Estimated by a model fitted to DFT

At the estimated hybrid DFT (HSE06) level, a defect pair of a native O interstitial and K incorporated on the La sublattice (O_{i}–K_{La}) in hexagonal La2O3 in P-3m1 shows a binding energy of the complex (K_{La}^2- + O_{i}^0 → (K_{La}-O_{i})^2-, positive means attraction) of 0.41 eV.
At the ML-hybrid DFT (HSE06) level, Br interstitial migration in HfO2 in Pca21 (polar orthorhombic, +3 charge state) shows a migration barrier of 1.8 eV.